# Output of a DFT surrogate for real and hypothetical materials (not simulated directly)

ML-r²SCAN with hybrid band edges gives amorphous Y0.9Mg0.1O1.45 on GaN (remark: a learned potential made the glass; this method failed a lab check) a conduction band lineup (Y₀.₉Mg₀.₁O₁.₄₅ measured from GaN) of 1.4 eV.
ML-r²SCAN+rVV10 with HSE06 band edges predicts that 1L-TiS₃ contacted by Ni(111) (remark: this method failed a lab check) has a Schottky barrier height for electrons of 0.2 eV.
ML-r2SCAN predicts that Sr2MoO5 in I4mm has a hole effective mass of 3.1 m₀.
ML-r2SCAN gives Sc₂MoMn in P4mm a ρ(300 K) of 60 μΩ·cm.
ML-r2SCAN gives gallium telluride in R-3m an electronic contribution to the dielectric constant from r2SCAN of 9.
ML-r2SCAN gives Ti₆Nb₃Ir₆Os₂Rh₃ in Pmm2 a plasma energy of 3.6 eV.
ML-r2SCAN gives Ga₅Ni₃ in Pm-3m a G of 53 GPa.
ML-r2SCAN predicts that CaNaSb(1 0 0) surface in Pnma has a VBM depth below vacuum of 2.6 eV.